Estimates for ideal, clean interfaces

According to ML-r²SCAN+rVV10, the interface between Mo(110) and Al-terminated Ti2AlC(0001) (211 MAX structure) (remark: this method has passed no lab check, and failed one on pairs that react) has an ideal work of separation (W_sep) of 4.54 J/m2.
At the ML-r²SCAN+rVV10 level, CuAl2(110) covered by YCo5(0001) shows a separation work of 4.76 J/m2.
According to ML-r²SCAN+rVV10, P63/mmc Ti2GaN(0001) on Fm-3m CeO2(110) (remark: this method failed a lab check: work of separation) has a separation work of 3.41 J/m2.
According to ML-r²SCAN+rVV10, Pm-3n Nb3Au(111) on P-6m2 LiPd(0001) has a separation work of 3.74 J/m2.
At the ML-r²SCAN+rVV10 level, AgGaSe2(103) covered by cubic CdSe(110) shows a separation work of 0.41 J/m2.
According to ML-r²SCAN+rVV10, BaMoO3(111) covered by PtSe2(0001) has a separation work of 1.71 J/m2.
According to ML-r²SCAN+rVV10, Fm-3m Au(110) on R-3m RbSmO2(0001) (remark: this method failed a lab check: work of separation) has a separation work of 0.67 J/m2.
According to ML-r²SCAN+rVV10, SrWO4(101) covered by AuSn(10-10) (remark: this method failed a lab check: work of separation) has a separation work of 0.48 J/m2.
At the ML-r²SCAN+rVV10 level, rhombohedral LaAlO3(01-12) covered by Cu2ZnSnS4(001) shows a separation work of 1.49 J/m2.
At the ML-r²SCAN+rVV10 level, P-6m2 LiPd(0001) on R-3 MgTiO3(0001) (remark: this method failed a lab check: work of separation) shows a separation work of 2.23 J/m2.
According to ML-r²SCAN+rVV10, WP2(010) covered by tetragonal MoO2(101) has a separation work of 1.75 J/m2.
According to ML-r²SCAN+rVV10, Al(111) covered by TiSe2(0001) has a separation work of 0.79 J/m2.
According to ML-r²SCAN+rVV10, InS(010) covered by WSe2(0001) has a separation work of 0.25 J/m2.
According to ML-r²SCAN+rVV10, P21/m ZrTe3(001) on Fm-3m SrCl2(110) (remark: this method failed a lab check: work of separation) has a separation work of 0.26 J/m2.
At the ML-r²SCAN+rVV10 level, Ba2ZrO4(001) covered by Fe(100) (remark: this method failed a lab check: work of separation) shows a separation work of 0.66 J/m2.
According to ML-r²SCAN+rVV10, R-3c LaCuO3(11-20) on R3c LiTaO3(11-20) (remark: this method failed a lab check: work of separation) has a separation work of 2.35 J/m2.
According to ML-r²SCAN+rVV10, Cs(100) covered by WC(10-10) has a separation work of 0.97 J/m2.
According to ML-r²SCAN+rVV10, Fm-3m YH2(111) on F-43m ScPtSb(110) (remark: this method failed a lab check: work of separation) has a separation work of 1.71 J/m2.
According to ML-r²SCAN+rVV10, CoPt(001) covered by TaAs(101) has a separation work of 4.44 J/m2.
At the ML-r²SCAN+rVV10 level, Pm-3m Ni3Si(100) on P-3m1 Ta2C(10-10) shows a separation work of 5.98 J/m2.
According to ML-r²SCAN+rVV10, BaSe(100) covered by Ta4N5(001) (remark: this method failed a lab check: work of separation) has a separation work of 1.04 J/m2.
According to ML-r²SCAN+rVV10, GaP(110) covered by K2Se(110) has a separation work of 0.68 J/m2.
According to ML-r²SCAN+rVV10, PdTe(10-10) covered by Al(100) has a separation work of 1.8 J/m2.
At the ML-r²SCAN+rVV10 level, I4/mcm Zr2Si(001) on R-3m B13C2(0001) shows a separation work of 4.27 J/m2.
According to ML-r²SCAN+rVV10, IrSi(010) covered by DyH2(111) has a separation work of 2.71 J/m2.
According to ML-r²SCAN+rVV10, Pa-3 PdAs2(100) on R-3c LaCuO3(01-12) has a separation work of 2.23 J/m2.
At the ML-r²SCAN+rVV10 level, Sc2Te3(001) covered by In(001) (remark: this method failed a lab check: work of separation) shows a separation work of 0.54 J/m2.
According to ML-r²SCAN+rVV10, ZrTe5(010) covered by AuZn(111) has a separation work of 0.58 J/m2.
According to ML-r²SCAN+rVV10, Fd-3m LaPt2(100) on R-3m CaGa2As2(10-14) (remark: this method failed a lab check: work of separation) has a separation work of 1.64 J/m2.
According to ML-r²SCAN+rVV10, Pm-3m HfRu(100) on R-3m As(0001) has a separation work of 2.69 J/m2.
At the ML-r²SCAN+rVV10 level, Fm-3m GeTe(100) on Fddd InOF(101) shows a separation work of 0.55 J/m2.
According to ML-r²SCAN+rVV10, SrTl(110) covered by MnSb(10-11) has a separation work of 1.58 J/m2.